Machine-learning estimates, not calculations

At the ML-HSE06 level, magnesium hopping via vacancies in SiC (F-43m) (3C, on Si's site, paired with a vacancy of Si, charge -3) shows a kinetic barrier to long-range diffusion of 3.89 eV.
According to surrogate r2SCAN, vacancy-assisted F on Te sites (with V_Te) [-1] in CdTe (F-43m) (zinc-blende) has an energy barrier for diffusion (excluding formation) of 1.92 eV.
According to ML-predicted r2SCAN, C on O moving with a neighbouring V_O in the 0 charge state in wurtzite BeO has an activation energy for migration of 3.08 eV.
According to estimated HSE06, Sn_int, q = +4 in AlAs (zinc-blende) has a migration energy of 2.13 eV.
At the ML-r2SCAN level, the Ba interstitial with charge +2 in BAs (zinc-blende) shows a diffusion barrier of 2.37 eV.
According to surrogate r2SCAN, Sn migration by the vacancy mechanism in TaC (Fm-3m) (rock-salt, on Ta's site, paired with a vacancy of Ta) has a migration enthalpy of 4.73 eV.
According to surrogate r2SCAN, interstitial zirconium diffusion in WS2 (P63/mmc) (bulk 2H, charge +2) has a migration enthalpy of 1.57 eV.
According to ML-estimated r2SCAN, Ta_int carrying total charge 0 in orthorhombic Si2N2O has a migration barrier of 0.98 eV.
At the ML-predicted r2SCAN level, interstitial In atoms in the +1 charge state in HfO2 (polar orthorhombic) shows a diffusion barrier of 1.67 eV.
At the surrogate r2SCAN level, interstitial Pt atoms [0] in LiTaO3 (R3c) (rhombohedral) shows a migration barrier of 1.12 eV.
According to estimated HSE06, the +1 state of interstitial Ru atoms in BN (hexagonal) has a migration barrier of 0.6 eV.
At the ML-estimated r2SCAN level, the +2 state of mobile interstitial Ge in hafnon, HfSiO4 shows an activation energy for migration of 0.64 eV.